According to ML-r2SCAN meta-GGA, amorphous As23Ge23S44Se10 (remark: a learned potential made the glass) has a static k value of 8.8. At the ML-r2SCAN meta-GGA level, the BeCd4Te5(121) surface (space group I-4, #82) shows a ΔE_Cl* (r2SCAN) of -0.04 eV. At the ML-r2SCAN meta-GGA level, a dilute Ta solute in Ir (space group Fm-3m) shows a solution enthalpy referenced to the pure solute element of -2.35 eV. At the ML-r2SCAN meta-GGA level, As2Si2SnW (space group P6/mmm, #191) (remark: without LO-TO splitting) shows a highest optical phonon frequency at Γ of 461 cm⁻¹.